# Learned estimates of DFT results for real and hypothetical materials

RbNp3Tl3I19 (P-1, No. 2) was studied in ML-r2SCAN shifted to the HSE06 gap + spin-orbit coupling, where its α_direct at λ = 589 nm equals 12.7 per μm.

Within ML-r2SCAN+rVV10 shifted to the HSE06 gap, Ba2MgAs2 (Ibam, No. 72) is found to have an α_direct at λ = 589 nm of 6.7 per μm.